At the ML-DFT (r2SCAN) level, the (001) facet of MgAuAs (Pnma, orthorhombic) shows a work function Φ of 4.33 eV.
According to ML-r2SCAN+rVV10, the (111) facet of Tc3P (I-42m, tetragonal) has a work function Φ of 4.54 eV.
According to ML-DFT (r2SCAN), the (10-11) surface of Mg3AgAu2 (P-3m1) has a work function Φ of 3.86 eV.
At the ML-r2SCAN+rVV10 level, the (010) surface of Tb3ZnB2 (Cmcm) shows a work function Φ of 3.40 eV.